monolayer HfSe2 on Hf(0001)
functional: ML-r²SCAN+rVV10
unrelaxed W_sep: 1.97 J/m2

Sb (0001)/1L ZrS2
functional: ML-r²SCAN+rVV10
unrelaxed W_sep: 0.28 J/m2

monolayer ZrS3 on Ca2N
functional: ML-r²SCAN+rVV10
unrelaxed W_sep: 3.15 J/m2

Sc (10-10)/1L MoSe2
functional: ML-r²SCAN+rVV10
unrelaxed W_sep: 2.92 J/m2

NiTe2/1L MoSSe (S side down)
functional: ML-r²SCAN+rVV10
unrelaxed W_sep: 0.30 J/m2

Ti3C2Cl2/1L ZrNCl
functional: ML-r²SCAN+rVV10
unrelaxed W_sep: 0.23 J/m2

VN (100)/1L antimonene
functional: ML-r²SCAN+rVV10
unrelaxed W_sep: 0.56 J/m2

Sn (101)/1L PdS2
functional: ML-r²SCAN+rVV10
unrelaxed W_sep: 0.43 J/m2